Machine-learning estimates, not calculations

With estimated r2SCAN+rVV10, we obtain for a Ga(010) coating on ScB2(10−11) (remark: this method has passed no lab check, and failed one on pairs that react) an ideal work of separation of 2.31 J m⁻².
With estimated r2SCAN+rVV10, we obtain for I4/m Nb5Se4(110) on P63/mmc Zr3Al3C5(0001) an ideal work of separation of 1.45 J m⁻².
Calculations on P-4m2 CdZnTe2(112) [zincblende (110)] on Pnma GeS(001) with estimated r2SCAN+rVV10 yield an ideal work of separation of 0.24 J m⁻².
With estimated r2SCAN+rVV10, we obtain for Cu2ZnSnS4(001) (I-4) with a FeNi(001) (P4/mmm) overlayer (remark: this method failed a lab check: work of separation) an ideal work of separation of 2.66 J m⁻².
Calculations on SrZrO3(001) (Pnma) with an IrAs3(100) (Im-3) overlayer with estimated r2SCAN+rVV10 yield an ideal work of separation of 0.82 J m⁻².
With estimated r2SCAN+rVV10, we obtain for Cu(100) (Fm-3m) with a Pd2Ge(11-21) (P-62m) overlayer an ideal work of separation of 3 J m⁻².
Calculations on Ge2Sb2Te5(0001) (P-3m1) with a LaSn3(111) (Pm-3m) overlayer with estimated r2SCAN+rVV10 (remark: this method failed a lab check: work of separation) yield an ideal work of separation of 0.57 J m⁻².
Calculations on Ag2O(110) (Pn-3m) with a Ru(0001) (P63/mmc) overlayer with estimated r2SCAN+rVV10 (remark: this method failed a lab check: work of separation) yield an ideal work of separation of 3.14 J m⁻².